compound; method; remark; threshold voltage shift [V]
stack with a mixed oxide of molybdenum (75%) and aluminum (25%) between amorphous SiO2 and amorphous HfO2; ML-DFT (r2SCAN); "a learned potential made the glass; this method failed a lab check; the HfO2 is largely crystalline"; -0.08
stack with a mixed oxide of rubidium (75%) and europium (25%) between amorphous SiO2 and amorphous HfO2; ML-DFT (r2SCAN); "a learned potential made the glass; this method failed a lab check; the HfO2 is largely crystalline"; -1.81
stack with a mixed oxide of tantalum (75%) and rubidium (25%) between amorphous SiO2 and amorphous HfO2; ML-DFT (r2SCAN); "a learned potential made the glass; this method failed a lab check; the HfO2 is largely crystalline"; -0.81
stack with a mixed oxide of calcium (75%) and boron (25%) between amorphous SiO2 and amorphous HfO2; ML-DFT (r2SCAN); "a learned potential made the glass; this method failed a lab check; the HfO2 is largely crystalline"; -0.72
amorphous SiO2/HfO2 with an oxide layer of 75% Te and 25% La; ML-DFT (r2SCAN); "a learned potential made the glass; this method failed a lab check; the HfO2 is largely crystalline"; -0.73
amorphous SiO2/HfO2 with an oxide layer of 50% Sr and 50% Y; ML-DFT (r2SCAN); "a learned potential made the glass; this method failed a lab check; the HfO2 is largely crystalline"; -0.84
a-SiO2/SnO_x/a-HfO2 (3.6×10¹⁴ Sn atoms/cm² in the interlayer); ML-DFT (r2SCAN); "a learned potential made the glass; this method failed a lab check; the HfO2 is largely crystalline"; -0.02
amorphous SiO2/HfO2 with an oxide layer of 75% Zr and 25% Al; ML-DFT (r2SCAN); "a learned potential made the glass; this method failed a lab check; the HfO2 is largely crystalline"; -0.03
stack with a mixed oxide of thorium (75%) and gallium (25%) between amorphous SiO2 and amorphous HfO2; ML-DFT (r2SCAN); "a learned potential made the glass; this method failed a lab check; the HfO2 is largely crystalline"; -0.29
stack with a mixed oxide of bismuth (75%) and lutetium (25%) between amorphous SiO2 and amorphous HfO2; ML-DFT (r2SCAN); "a learned potential made the glass; this method failed a lab check; the HfO2 is largely crystalline"; -0.62
stack with a mixed oxide of promethium (50%) and samarium (50%) between amorphous SiO2 and amorphous HfO2 at a coverage of 10.9×10¹⁴ cations/cm²; ML-DFT (r2SCAN); "a learned potential made the glass; this method failed a lab check; the HfO2 is largely crystalline"; -0.53
a-SiO2/YO_x/a-HfO2 (3.6×10¹⁴ Y atoms/cm² in the interlayer); ML-DFT (r2SCAN); "a learned potential made the glass; this method failed a lab check; the HfO2 is largely crystalline"; -0.39
amorphous SiO2/HfO2 with an oxide layer of 75% Rb and 25% Po; ML-DFT (r2SCAN); "a learned potential made the glass; this method failed a lab check; the HfO2 is largely crystalline"; -1.80
stack with a mixed oxide of dysprosium (50%) and protactinium (50%) between amorphous SiO2 and amorphous HfO2; ML-DFT (r2SCAN); "a learned potential made the glass; this method failed a lab check; the HfO2 is largely crystalline"; -0.18
stack with a mixed oxide of barium (50%) and phosphorus (50%) between amorphous SiO2 and amorphous HfO2; ML-DFT (r2SCAN); "a learned potential made the glass; this method failed a lab check; the HfO2 is largely crystalline"; -0.85
stack with a mixed oxide of cesium (75%) and rubidium (25%) between amorphous SiO2 and amorphous HfO2; ML-DFT (r2SCAN); "a learned potential made the glass; this method failed a lab check; the HfO2 is largely crystalline"; -2.19
a-SiO2/GeO_x/a-HfO2 (3.6×10¹⁴ Ge atoms/cm² in the interlayer); ML-DFT (r2SCAN); "a learned potential made the glass; this method failed a lab check; the HfO2 is largely crystalline"; -0.06
stack with a mixed oxide of polonium (50%) and tantalum (50%) between amorphous SiO2 and amorphous HfO2; ML-DFT (r2SCAN); "a learned potential made the glass; this method failed a lab check; the HfO2 is largely crystalline"; -0.80
amorphous SiO2/HfO2 with an oxide layer of 50% Ca and 50% Na; ML-DFT (r2SCAN); "a learned potential made the glass; this method failed a lab check; the HfO2 is largely crystalline"; -1.26
stack with a mixed oxide of gadolinium (75%) and zirconium (25%) between amorphous SiO2 and amorphous HfO2; ML-DFT (r2SCAN); "a learned potential made the glass; this method failed a lab check; the HfO2 is largely crystalline"; -0.35
stack with a mixed oxide of bismuth (75%) and lanthanum (25%) between amorphous SiO2 and amorphous HfO2; ML-DFT (r2SCAN); "a learned potential made the glass; this method failed a lab check; the HfO2 is largely crystalline"; -0.71
amorphous SiO2/HfO2 with an oxide layer of 75% V and 25% Nd; ML-DFT (r2SCAN); "a learned potential made the glass; this method failed a lab check; the HfO2 is largely crystalline"; -0.29
stack with a mixed oxide of gadolinium (50%) and yttrium (50%) between amorphous SiO2 and amorphous HfO2 at a coverage of 10.9×10¹⁴ cations/cm²; ML-DFT (r2SCAN); "a learned potential made the glass; this method failed a lab check; the HfO2 is largely crystalline"; -0.43
amorphous SiO2/HfO2 with an oxide layer of 50% Gd and 50% V; ML-DFT (r2SCAN); "a learned potential made the glass; this method failed a lab check; the HfO2 is largely crystalline"; -0.26
amorphous SiO2/HfO2 with an oxide layer of 50% La and 50% Sm; ML-DFT (r2SCAN); "a learned potential made the glass; this method failed a lab check; the HfO2 is largely crystalline"; -0.58
stack with a mixed oxide of gallium (50%) and ytterbium (50%) between amorphous SiO2 and amorphous HfO2 at a coverage of 10.9×10¹⁴ cations/cm²; ML-DFT (r2SCAN); "a learned potential made the glass; this method failed a lab check; the HfO2 is largely crystalline"; -0.07
amorphous SiO2/HfO2 with an oxide layer of 75% Dy and 25% Po; ML-DFT (r2SCAN); "a learned potential made the glass; this method failed a lab check; the HfO2 is largely crystalline"; -0.68
stack with a mixed oxide of bismuth (75%) and aluminum (25%) between amorphous SiO2 and amorphous HfO2; ML-DFT (r2SCAN); "a learned potential made the glass; this method failed a lab check; the HfO2 is largely crystalline"; -0.58
stack with a mixed oxide of indium (75%) and silver (25%) between amorphous SiO2 and amorphous HfO2; ML-DFT (r2SCAN); "a learned potential made the glass; this method failed a lab check; the HfO2 is largely crystalline"; -0.48
a-SiO2/AgO_x/a-HfO2 (10.9×10¹⁴ Ag atoms/cm² in the interlayer); ML-DFT (r2SCAN); "a learned potential made the glass; this method failed a lab check; the HfO2 is largely crystalline"; -0.95
stack with a mixed oxide of zinc (50%) and strontium (50%) between amorphous SiO2 and amorphous HfO2; ML-DFT (r2SCAN); "a learned potential made the glass; this method failed a lab check; the HfO2 is largely crystalline"; -0.84
stack with a mixed oxide of scandium (50%) and technetium (50%) between amorphous SiO2 and amorphous HfO2; ML-DFT (r2SCAN); "a learned potential made the glass; this method failed a lab check; the HfO2 is largely crystalline"; -0.22